Output of a DFT surrogate for known or invented materials (not first-principles results)

triclinic InYSr3Se6 (space group P-1, #2)
functional: ML-r2SCAN+rVV10 and r2SCAN
hole polaron mass: 1.57 m_e

rhombohedral Ga2C3N6 (space group R-3c, #167)
functional: ML-r²SCAN
hole polaron mass: 5.8 m_e

RbCu (space group Pm-3m)
functional: ML-r²SCAN
hole polaron mass: 1.12 m_e

orthorhombic TcWS4 (space group Cmm2, #35)
functional: ML-r2SCAN+rVV10 and r2SCAN
hole polaron mass: 0.83 m_e

rhombohedral W2Si3As3SeS3 (space group R3, #146)
functional: ML-r2SCAN+rVV10 and r2SCAN
hole polaron mass: 0.98 m_e

Bi2Ni2S5 (space group C2/m)
functional: ML-r²SCAN
hole polaron mass: 0.99 m_e

cubic WCs2SiN4 (space group F-43m, #216)
functional: ML-r²SCAN
hole polaron mass: 2.22 m_e

trigonal OsSeS (space group P-3m1, #164)
functional: ML-r2SCAN+rVV10 and r2SCAN
hole polaron mass: 1.01 m_e